Formula & Symmetry & Case & Functional & Remark & Result \\
\hline
Fe(110) on BaO(110) (rock salt structure) & - & - & ML-r2SCAN+rVV10 with HSE06 band edges & - & electron barrier 0.14 eV \\
MgIn$_{2}$SnO$_{6}$ & R3 & (0001) face & ML-r2SCAN+rVV10 & - & surface energy 1.42 J/m² \\
R3m InGaZnO$_{4}$(11-20) covered by Pnma Ca$_{2}$Ge(100) & - & - & ML-r2SCAN+rVV10 with HSE06 band edges & - & valence offset (film less substrate) 3.07 eV \\
LaHfO$_{2}$N & I2$_{1}$2$_{1}$2$_{1}$ & - & ML-HSE06 hybrid DFT & - & electronic permittivity 5.41 \\
Sn$_{2}$H$_{3}$CPO$_{3}$Br$_{2}$ & P-1 & - & ML-r2SCAN+rVV10 & - & shear modulus 8.9 GPa \\
Zn$_{2}$(HPO$_{3}$)$_{2}$·5H$_{2}$O & P-1 & - & ML-r2SCAN meta-GGA & - & hole mass 13.8 m_e \\
LiF(001)/Zn(0001) interface & - & - & ML-r2SCAN+rVV10 with HSE06 band edges & - & electron barrier 5.94 eV \\
monolayer SnSe on Au(111) & - & - & ML-r2SCAN+rVV10 & - & unrelaxed work of separation 0.89 J/m² \\
a-S$_{0.38}$Si$_{0.35}$Se$_{0.16}$Ge$_{0.11}$ & - & - & ML-r2SCAN+D3 & a learned potential made the glass & predicted gap without tail states 2.13 eV \\
Ti-terminated TiB$_{2}$(0001)/Cu(111) interface & - & - & ML-r2SCAN+rVV10 & this method failed a lab check & work of separation 4.41 J/m² \\
Sc$_{3}$Ge$_{8}$Cu & R3m & - & ML-r2SCAN meta-GGA & - & plasma frequency 3.51 eV \\
AgCu$_{2}$TiSe$_{4}$ & I-42m & - & ML-r2SCAN meta-GGA & - & formation energy -0.53 eV per atom \\